Surrogate-model predictions

compound & functional & remark & work of separation [J/m²] \\
\hline
Pt(111) on orthorhombic perovskite-structured YAlO$_{3}$(001) & ML-estimated r2SCAN+rVV10 & this method failed a lab check: a work of adhesion's change between two substrates & 1.47 \\
orthorhombic Ba$_{2}$ZnAs$_{2}$(110)/orthorhombic LiC(101) junction & ML-estimated r2SCAN+rVV10 & - & 0.66 \\
orthorhombic CdP$_{2}$(100)/tetragonal SrWO$_{4}$(001) junction & ML-estimated r2SCAN+rVV10 & - & 0.6 \\
P6/mmm ScB2(10-11) on Fm-3m NaBr(100) & ML-estimated r2SCAN+rVV10 & this method failed a lab check: work of separation & 0.49 \\
rhombohedral Bi(01-12)/orthorhombic Te$_{2}$SO$_{7}$(110) junction & ML-estimated r2SCAN+rVV10 & this method failed a lab check: work of separation & 0.32 \\
cubic Li$_{2}$Se(110)/orthorhombic Rh$_{2}$S$_{3}$(100) junction & ML-estimated r2SCAN+rVV10 & - & 0.84 \\
cubic PtAl(111)/cubic LaPd$_{3}$(111) junction & ML-estimated r2SCAN+rVV10 & - & 3.05 \\
face-centered cubic Au(111)/orthorhombic PdGe(101) junction & ML-estimated r2SCAN+rVV10 & - & 2.28 \\
cubic Laves phase PrMg$_{2}$(100)/cubic TiN(100) junction & ML-estimated r2SCAN+rVV10 & - & 1.8 \\
Pb(001) on thortveitite-structured Y$_{2}$Si$_{2}$O$_{7}$(111) & ML-estimated r2SCAN+rVV10 & this method failed a lab check: a work of adhesion's change between two substrates & 0.42 \\
Pm-3m Ba3SnO(100) on Fdd2 Ag2O3(010) & ML-estimated r2SCAN+rVV10 & this method failed a lab check: work of separation & 4.82 \\
rhombohedral KLaTe$_{2}$(0001)/hexagonal Na$_{3}$Sb(0001) junction & ML-estimated r2SCAN+rVV10 & - & 0.56 \\
rhombohedral Y$_{2}$C(0001)/hexagonal GaN(0001)A junction & ML-estimated r2SCAN+rVV10 & this method failed a lab check: work of separation & 3.73 \\
hexagonal AuSn(10-11)/tetragonal AlInP$_{2}$(100) [zincblende (110)] junction & ML-estimated r2SCAN+rVV10 & this method failed a lab check: work of separation & 1.01 \\
cubic CdTe(110)/trigonal CaIr$_{2}$P$_{2}$(10-10) junction & ML-estimated r2SCAN+rVV10 & - & 0.95 \\
Im-3m Li(100) on Pnma Ca2Si(001) & ML-estimated r2SCAN+rVV10 & this method failed a lab check: work of separation & 0.98 \\